## orthorhombic C4H4AgF4N2PdO (space group Cmce)
ML-HSE06 hybrid DFT results
electronic permittivity: 2.96

## Ba5Sr3Y3Nb3O20 (space group C2/c)
ML-HSEsol results
electronic permittivity: 4.07

## rhombohedral SnSc2CaO6 (space group R-3)
ML-r2SCANh results
electronic permittivity: 3.53

## Ni8MnO9 (space group P-31m)
ML-HSE06 hybrid DFT results
electronic permittivity: 5.03

## orthorhombic TaTiAlO6 (space group P2_12_12)
ML-HSE06 hybrid DFT results
electronic permittivity: 4.70

## Cs2GeTe3O12 (space group Pc)
ML-r2SCAN meta-GGA results
electronic permittivity by r2SCAN: 3.82

## InNi2O4 (space group I41/a)
ML-r2SCAN meta-GGA results
electronic permittivity: 7.89

## Sc2Tl2GeSe6 (space group P321)
ML-r2SCAN and r2SCAN+rVV10 results
electronic permittivity: 8.6

## tetragonal rubidium tetraperoxoniobate (space group I-42m)
ML-r2SCAN meta-GGA results
electronic permittivity by r2SCAN: 2.69

## tetragonal VNbBa2O6 (space group I4/mmm)
ML-HSE06 hybrid DFT results
electronic permittivity: 5.07

## triclinic Be8K6O11 (space group P-1)
ML-HSE06 hybrid DFT results
electronic permittivity: 2.48

## monoclinic Co2Al4Gd3La3O18 (space group C2/c)
ML-HSE06 hybrid DFT results
electronic permittivity: 4.46

## monoclinic magnesium orthogermanate (space group Pc)
ML-HSE06, on the structure from r2SCAN results
electronic permittivity in HSE06: 2.85

## tetragonal CaAs2Se4 (space group P4_12_12)
ML-HSE06, on the structure from r2SCAN results
electronic permittivity in HSE06: 7.95

## PSe2 (space group P-1)
ML-HSE06 hybrid DFT results
electronic permittivity: 7.09

## monoclinic Mg2TeO5 (space group C2/c)
ML-r2SCAN meta-GGA results
electronic permittivity: 3.30

## monoclinic WHfO4 (space group P2/c)
ML-HSE06, on the structure from r2SCAN+U results
electronic permittivity: 5.40

## trigonal Na6OSe2 (space group P31m)
ML-r2SCAN meta-GGA results
electronic permittivity: 3.67

## cubic SrBa8B6N12 (space group Pm-3m)
ML-HSE06 hybrid DFT results
electronic permittivity: 3.96

## orthorhombic C2H7N7O3 (space group Fdd2)
ML-HSE06 hybrid DFT results
electronic permittivity: 2.55

## orthorhombic Co3OF5 (space group Pmn2_1)
ML-HSE06 hybrid DFT results
electronic permittivity: 3.09

## monoclinic Na5As3P2N5 (space group P2_1/c)
ML-HSE06 hybrid DFT results
electronic permittivity: 4.14

## monoclinic TiLa2CdN4 (space group Pc)
ML-r2SCAN meta-GGA results
electronic permittivity by r2SCAN: 7.25

## monoclinic Sc2GaN3 (space group Cc)
ML-HSE06 hybrid DFT results
electronic permittivity: 5.95

## triclinic KSbS2 (space group P1)
ML-r2SCAN and r2SCAN+rVV10 results
electronic permittivity: 5.16

## Ba3MgGe2O8 (space group P-3)
ML-HSE06 hybrid DFT results
electronic permittivity: 3.28

## tetragonal Rb2Cs2OI2 (space group I4/mmm)
ML-HSE06 hybrid DFT results
electronic permittivity: 2.80

## Gd4BC2Cl3F4 (space group Pccn)
ML-r2SCAN+rVV10 and HSE06 results
electronic permittivity: 4.28

## monoclinic potassium ferrite (space group Cm)
ML-r2SCAN+U and HSE06 results
electronic permittivity: 3.22

## cubic NbNa3Se4 (space group I-43m)
ML-HSE06 hybrid DFT results
electronic permittivity: 5.80

## rhombohedral cadmium diphosphide (space group R3m)
ML-HSE06 hybrid DFT results
electronic permittivity: 10.8

## rhombohedral BiCdSr2P (space group R3m)
ML-r2SCAN and r2SCAN+rVV10 results
electronic permittivity: 11.0